Values estimated by a neural network for real and hypothetical materials.

Crystal, Symmetry, System, Theory, Remark, Result
NdEr3S6, P21/m, at 300 K, ML-r2SCAN meta-GGA, -, median phonon group velocity (heat-carrying modes) 2.23 km/s
monoclinic ZnSiNb2O8, "P2, monoclinic", interstitial H, ML-r2SCAN with HSE06 band edges, further charges may be stable, (0/-) charge transition level below the CBM 0.36 eV
orthorhombic potassium copper vanadium selenide K2CuVSe4, "Fddd, orthorhombic", -, ML-r2SCAN+rVV10, -, K 22 GPa
cubic rubidium indium neptunium oxide Rb2InNpO6, "Fm-3m, cubic", -, ML-r2SCAN with spin–orbit coupling, -, α (VB spin splitting) 0.0000 eV Å